These calculated values have been blurred a little, so none is exact

approximate HSE06 predicts that N occupying one O site next to Ca occupying one Al site in α-Al2O3 (space group R-3c) has a distance of the -1/-2 level below the conduction band of 4.13 eV. approximate HSE06 predicts that Al in place of one Si atom next to a Ga_Si substitution in α-quartz SiO2 (remark: the host may rearrange around Al_Si–Ga_Si(+1)) has a transition level below conduction band (+1/0) of 6.98 eV.